Surrogate-model predictions

[surrogate HSE06] ZnO, Li_Zn–Cr_i (remark: shallow levels aren't counted): (+/0) donor level above the valence band = 2.17 eV
[surrogate HSE06] Si2N2O [Cmc2_1], Lu_Si–P_N (remark: shallow levels aren't counted): (-/3-) transition level above the valence band = 6.56 eV
[ML-HSE06] alpha-quartz SiO2 [P3_221], Be_i–Cu_i (remark: shallow levels aren't counted): (+/-) transition level above the valence band = 6.51 eV
[ML-estimated HSE06] wurtzite BeO [P63mc], S on O's site next to a vacancy of O (remark: shallow levels aren't counted): (0/2-) transition level above the valence band = 8.03 eV
[surrogate HSE06] α-Al2O3, P_O–Ta_Al (remark: shallow levels aren't counted): (-/2-) double acceptor level above the valence band = 7.69 eV
[surrogate HSE06] 3C-SiC [F-43m], B on C's site next to interstitial Li (remark: shallow levels aren't counted): (+/0) donor level above the valence band = 0.21 eV
[estimated HSE06] GaN, In_Ga–V_N (remark: shallow levels aren't counted): (+/0) donor level above the valence band = 2.9 eV
[estimated HSE06] ordered Hf0.5Zr0.5O2 [Pc], In_Zr–Zn_Hf, an ordered alloy (remark: shallow levels aren't counted): (+/0) donor level above the valence band = 0.57 eV
[ML-HSE06] InP, Ti_In–Zn_In (remark: shallow levels aren't counted): (0/-) acceptor level above the valence band = 1.32 eV
[surrogate HSE06] wurtzite AlN [P63mc], C on Al's site next to Y on Al's site (remark: shallow levels aren't counted): (0/-) acceptor level above the valence band = 4.02 eV
[estimated HSE06] bixbyite In2O3 [Ia-3], C on In's site next to I on O's site (remark: shallow levels aren't counted): (5+/4+) transition level above the valence band = 0.04 eV
[ML-HSE06] beta-Si3N4, Ca_Si–Li_i (remark: shallow levels aren't counted): (0/-) acceptor level above the valence band = 1.24 eV
[ML-estimated HSE06] rutile GeO2, Li_Ge–Ni_Ge (remark: shallow levels aren't counted): (2-/3-) triple acceptor level above the valence band = 2.04 eV
[estimated HSE06] ZnGaInO4 [P2/m], Na_Ga–O_i, an ordered alloy (remark: shallow levels aren't counted): (0/-) acceptor level above the valence band = 0.92 eV
[surrogate HSE06] diamond-cubic Ge [Fd-3m], Pd on Ge's site next to Sn on Ge's site (remark: shallow levels aren't counted): (+/0) donor level above the valence band = 0.03 eV
[ML-predicted HSE06] monoclinic HfO2 [P2_1/c], defect pair of a F dopant on an O site and an interstitial vanadium atom (remark: shallow levels aren't counted): (+/0) donor level above the valence band = 4.54 eV